Machine-learning estimates, not calculations

1. cubic boron arsenide (110)/tetragonal calcium tungstate (112): ML-r2SCAN+rVV10 work of separation 0.56 J/m²
2. lanthanum scandate (100) with a lanthanum (001) overlayer: ML-r2SCAN+rVV10 (remark: this method failed a lab check: a work of adhesion's change between two substrates) work of separation 1.37 J/m²
3. Pm-3n Nb3Pt(110) on Fm-3m ScB12(110): ML-r2SCAN+rVV10 work of separation 5.73 J/m²
4. hexagonal tantalum disilicide (10-11)/cubic lithium telluride (111): ML-r2SCAN+rVV10 (remark: this method failed a lab check: work of separation) work of separation 0.67 J/m²
5. rhombohedral AgScO2 (0001)/orthorhombic Mg2PN3 (100): ML-r2SCAN+rVV10 work of separation 1.74 J/m²
6. Pm-3m LaSn3(100) on I41/a CaWO4(001): ML-r2SCAN+rVV10 (remark: this method failed a lab check: work of separation) work of separation 0.8 J/m²
7. cubic PrHg (100)/orthorhombic ruthenium diantimonide (010): ML-r2SCAN+rVV10 (remark: this method failed a lab check: work of separation) work of separation 2.42 J/m²
8. P-3m1 TiS2(0001) on Fm-3m LaP(100): ML-r2SCAN+rVV10 work of separation 0.88 J/m²
9. tetragonal TaRu (110)/hexagonal beryllium oxide (11-20): ML-r2SCAN+rVV10 (remark: this method failed a lab check: work of separation) work of separation 1.42 J/m²
10. hexagonal tantalum digermanide (10-11)/rhombohedral NaInS2 (10-14): ML-r2SCAN+rVV10 (remark: this method failed a lab check: work of separation) work of separation 0.82 J/m²
11. cubic niobium-tin (110)/cubic Na3OCl (110): ML-r2SCAN+rVV10 (remark: this method failed a lab check: work of separation) work of separation 1.57 J/m²
12. cubic zirconia (111)/rhombohedral RbHoO2 (0001): ML-r2SCAN+rVV10 work of separation 0.27 J/m²
13. monoclinic Ni3Sn4 (100)/cubic ThRh3 (100): ML-r2SCAN+rVV10 work of separation 3.76 J/m²
14. rhombohedral barium hexafluorotitanate (10-10)/cubic carbon (100): ML-r2SCAN+rVV10 work of separation 0.38 J/m²
15. rhombohedral nickel carbide (11-23)/hexagonal cobalt (0001): ML-r2SCAN+rVV10 work of separation 4.38 J/m²
16. cubic CuAu3 (100)/orthorhombic TaNi3 (001): ML-r2SCAN+rVV10 work of separation 3.5 J/m²